Approximate values: calculated results with some random noise added.

For the Si impurity in Cu at T = 800 K, the approximate r²SCAN free energy of segregation to grain boundaries is about -0.46 eV.
For a N-on-O substitution next to an O monovacancy in cubic yttrium sesquioxide, the lowest energy found relative to the nearest pair (charge +1, 4.57 Å apart) at the approximate r²SCAN level of theory is about 0.2 eV.
With exchange and correlation described by approximate r2SCAN+rVV10 with HSE06 band edges, the electron barrier from the lower sheet into the upper for ZrS3/InSe bilayer is about -0.26 eV.
If approximate HSE06 is used for interstitial Zr diffusion in α-quartz silicon(IV) oxide (P3_221, trigonal, +2 charge state, unpaired electrons: 2), the resulting migration barrier (along [0 0 1]) is 0.65 eV.
The approximate HSE06 prediction for the segregation energy (from the interior of Si) of O as an interstitial at the interface of Si0.5Ge0.5 on Si(111) (1.95×10¹⁴ per cm²) (remark: the alloy is an ordered stand-in) is about -0.29 eV.
Here the migration barrier (in all three dimensions) for diffusion of the Be_Zn-V_Zn complex in zincblende zinc monoselenide (F-43m, cubic, -2 charge state) is given by approximate r²SCAN as about 1.5 eV.
The predicted partition energy (inside Ge less inside Si) for Te in place of Ge or Si at the interface of Ge on Si(110) (1.59×10¹⁴ per cm²), using approximate HSE06, is about -0.25 eV.
The value we adopt for the approximate r²SCAN segregation energy (from the interior of In0.5Al0.5P) of an interfacial Zn impurity occupying the Al, Ga or In site in the In0.5Al0.5P-on-In0.5Ga0.5P(001) heterostructure (impurity sheet density 0.78×10¹⁴ cm⁻²) is about -0.23 eV.
The predicted work of separation for Al(001) bonded to B-ended aluminium diboride-type ScB2(0001), using approximate r2SCAN+rVV10, is about 4.38 J/m².
For a B-on-Si substitution next to a Ge monovacancy in zincblende SiGe (atomically ordered alloy) (remark: B_Si–v_Ge(0) can rearrange into a lower defect; B_Si(-1) can rearrange into a lower defect; v_Ge(0) can rearrange into a lower defect), the binding energy (positive if they attract) (between neutral defects) expected from approximate HSE06 is about 0.62 eV.
The binding energy (positive if they attract) (F_O(+1) + Zn_In(0) → F_O–Zn_In(+1)) obtained with approximate PBE0 for F on O's site next to Zn on In's site in bixbyite In2O3 (Ia-3) is 0.82 eV.
